These calculated values have been blurred a little, so none is exact.

The entry for substitutional Zn on Ge or Si sites at the Si0.5Ge0.5/Si(001) interface (sheet concentration of 1.69×10¹⁴ atoms/cm²) (remark: the alloy is an ordered stand-in) records the approximate r²SCAN partition energy in Si0.5Ge0.5 relative to Si as about -0.52 eV.
Using approximate r²SCAN, we find that the Arrhenius activation energy for diffusion for diffusion of Cu-site Nb via Cu vacancies in fcc copper is 1.82 eV.
In approximate r²SCAN, the vacancy formation energy associated with Mn migration by the vacancy mechanism in W (Im-3m, bcc, on W's site, paired with a vacancy of W) is 3.43 eV.
With the approximate r2SCAN+rVV10 with HSE06 band edges functional, the VBO (Li2Te − CuInSe2) for a film of Li2Te(110) [Fm-3m] on CuInSe2(110) [I-42d] works out to about -0.34 eV.
The change in electron Schottky barrier height obtained with approximate r2SCAN (VASP, relaxed) for Se for Ge in plane 2 (site 4, with 2 Ti, 2 Ge and 1 Si as neighbours) at a contact of amorphous Ti0.50(Si,Ge)0.50 on Si0.5Ge0.5, sample 10 is -0.03 eV.
Here the segregation free energy at grain boundaries (ΔF_seg) for ruthenium containing dissolved hafnium at 550 kelvin is given by approximate r²SCAN as about -0.36 eV.
We report the approximate HSE06+SOC CBO (Si0.625Ge0.375 − Si0.40625Ge0.59375) for Si0.40625Ge0.59375/Si0.625Ge0.375 on Si0.5Ge0.5(001) as -0.1 eV.
For the Ge/Si(110) heterojunction with B on an interfacial Ge or Si site (sheet concentration of 1.59×10¹⁴ atoms/cm²), the approximate HSE06 segregation energy from bulk Si is about -0.47 eV.
Property: CBO (CdP2 − Ca4Sb2O); system: Pna21 CdP2(100) on I4/mmm Ca4Sb2O(001); approximate r2SCAN+rVV10 with HSE06 band edges value: about 0.5 eV.
Method: approximate r²SCAN; property: vacancy formation energy; structure: diffusion of Al-site Ru via Al vacancies in fcc aluminium; value: about 1.4 eV.
The vacancy–solute binding energy (positive values indicate attraction) that approximate r²SCAN assigns to diffusion of Pt-site Ag via Pt vacancies in fcc platinum is about -0.03 eV.
As for As in place of P at the interface of In0.5Al0.5P on In0.5Ga0.5P(001) (1.55×10¹⁴ per cm²), the solute energy within In0.5Al0.5P referenced to that within In0.5Ga0.5P with approximate HSE06 comes out at 0.11 eV.
[approximate HSE06+SOC] The VBO (Zn0.0625Mg0.9375S0.0625Se0.9375 − InP) for the Zn0.0625Mg0.9375S0.0625Se0.9375/InP heterojunction (substrate: InP(110)) is -1.3 eV.
For a system consisting of F on O's site next to Li on Ga's site in beta-Ga2O3 (C2/m), the approximate PBE0 (+1/0) thermodynamic transition level above the valence band edge is about 1.1 eV.
